Every entry in this file is a machine-learned estimate of what the listed functional would return, not a calculated or measured result. Some random noise has been added.

For a system consisting of Pb(111) deposited over O at a dose of 9.5e14 cm^-2 on TaN(10-10) (tungsten carbide structure) (remark: this method has passed no lab check, and failed one on pairs that react), the ML-predicted r2SCAN+rVV10 interfacial work of separation (both surfaces relaxed, impurity retained by the one that binds it more strongly) is about 1.1 J/m2.
Turning to Au occupying one W site immediately neighbouring F substituting for Se in bulk 2H-WSe2, the ML-predicted HSE06 association energy (energy released on pairing, with all species neutral) amounts to 2.37 eV.
At the ML-predicted r2SCAN level, the segregation energy per atom (most stable interface position minus a position inside the semiconductor) for Zn occupying one Si site at the Cu3Se2 (relaxed from COD 9009856)/Si(001) interface (remark: an idealized interface) is -1.67 eV.
Estimated work of separation after relaxation for Sr(111) bonded to TiAl-ended Ti3AlC(001) (antiperovskite structure) with P at a dose of 5.1e14 cm^-2 in between (remark: this method has passed no lab check, and failed one on pairs that react) (ML-predicted r2SCAN+rVV10): 1.45 J/m².
What does ML-predicted HSE06 give for the pairwise binding energy of a complex of one F atom in place of a host As atom and one Co atom in an interstitial position at nearest-neighbour separation in zinc-blende AlAs (remark: all defects neutral)? about 2.24 eV.
For In(101) in contact with RuSi(110) (caesium chloride structure) across an interface containing a sheet density of 1.4e15 Cr atoms per cm² (remark: this method has passed no lab check, and failed one on pairs that react), the relaxed separation work (lower of the values for leaving the impurity on the film or on the substrate) expected from ML-predicted r2SCAN+rVV10 is 3.09 J/m2.
The ML-predicted HSE06 functional places the trapping energy (energy released when the neutral cluster binds one more neutral interstitial) for a vacancy with two Be on neighbouring lattice sites in Si after capturing interstitial vanadium at about 2.53 eV.
The pair stabilization energy (energy saved by combining two neutral defects into a neutral complex) obtained with ML-predicted HSE06 for a defect pair in HfSiO4 (I41/amd) with the V_Si defect next to substitutional La on the Si site is about 1.5 eV.
Modelling the ZrSi2/Ge(110) heterointerface hosting a substitutional Sb atom (remark: an idealized interface) with ML-predicted r2SCAN, one finds that the solute segregation energy (energy with the dopant at its preferred interface site less that with it in the semiconductor) is -1.4 eV.
The predicted neutral-pair binding energy for the 1NN complex of a single W interstitial with Sb at a site normally held by Be in wurtzite BeO, using ML-predicted HSE06, is 0.4 eV.
This section concerns the La-on-Ge substitution paired with S on a host lattice site at nearest-neighbour distance in germanium, whose neutral complex binding energy in ML-predicted HSE06 is 2.75 eV.
For the amorphous La0.9Ga0.1O1.5/SiGe(001) interface with one Sc atom in an interstitial position (remark: an idealized interface; a learned potential made the glass), the interfacial dopant segregation energy at the ML-predicted r2SCAN level of theory is -5.6 eV.
In the case of a substitutional Be atom at the Si(001) face beneath a layer of TiNi2Ga (remark: an idealized interface), the segregation energy per atom (most stable interface position minus a position inside the semiconductor) from ML-predicted r2SCAN is -2.1 eV.
The value we adopt for the ML-predicted r2SCAN dopant segregation energy (best interface site relative to the semiconductor interior, negative if the interface is preferred) of the Sb_Si substitutional defect at the Si(001) face beneath a layer of Ta2C (remark: an idealized interface) is -0.8 eV.
Within the ML-predicted HSE06 approximation, the binding energy (cost of moving the two defects far apart, all species neutral) for a complex of Ga at a site normally held by B and a vacancy on the N sublattice at nearest-neighbour separation in BN (P63/mmc) takes the value 3.9 eV.
